Values estimated by a neural network for real and hypothetical materials:

At the ML-r2SCAN level, Rb2MgAlGe2 (space group Pccm) shows a ρλ of 42.4 ×10⁻¹⁶ Ω m².

According to ML-r2SCAN, Cr3Co6Si24SnRh3 (space group R32) has a ρλ of 44.4 ×10⁻¹⁶ Ω m².

At the ML-r2SCAN level, Sc4Cu2Ga2N (space group R3m) shows a ρλ of 29.2 ×10⁻¹⁶ Ω m².

According to ML-r2SCAN, Co4SiRh21W7N7 (space group Cmmm) has a ρλ of 20.5 ×10⁻¹⁶ Ω m².